Machine-learning estimates, not calculations

formula; space group; case; theory; result
cubic indium phosphide; F-43m, cubic; nearest-neighbor F_{i}–Mn_{i} pair; surrogate DFT-HSE06; E_bind for neutral defects (energy cost of separating the pair) 1.47 eV
sphalerite (zinc sulfide); -; nearest-neighbor Be_{Zn}–O_{i} pair; estimated DFT-HSE06; E_bind for (Be_{Zn}–O_{i})^{•} from Be_{Zn}^{×} + O_{i}^{•} (energy cost of separating the pair) 0.62 eV
corundum (alumina); -; nearest-neighbor Ti_{Al}–Mn_{i} pair; ML-DFT-HSE06; E_bind for (Ti_{Al}–Mn_{i})^{•••} from Ti_{Al}^{•} + Mn_{i}^{••} (energy cost of separating the pair) -0.74 eV
monoclinic HfO2; P21/c; Lu on Hf's site next to interstitial Fe; ML-DFT-HSE06; E_bind for Fermi level in the middle of the gap (energy cost of separating the pair) 0.4 eV
4H-silicon carbide; -; nearest-neighbor Co_{C}–P_{Si} pair; ML-predicted DFT-HSE06; E_bind for neutral defects (energy cost of separating the pair) 2.72 eV
2H-WSe2; P63/mmc; Si on W's site next to Sr on W's site; ML-predicted DFT-HSE06; E_bind for (Si_{W}–Sr_{W})^{•} from Si_{W}^{×} + Sr_{W}^{•} (energy cost of separating the pair) 1.09 eV
wurtzite zinc oxide; P6_3mc, hexagonal; nearest-neighbor Sn_{Zn}–Ta_{Zn} pair; estimated DFT-HSE06; E_bind for (Sn_{Zn}–Ta_{Zn})^{•••••} from Sn_{Zn}^{••} + Ta_{Zn}^{•••} (energy cost of separating the pair) -2.21 eV
2H-molybdenum disulfide; -; nearest-neighbor As_{S}–V_{S} pair; ML-DFT-HSE06; E_bind for (As_{S}–V_{S})′′ from As_{S}′ + V_{S}′ (energy cost of separating the pair) -0.04 eV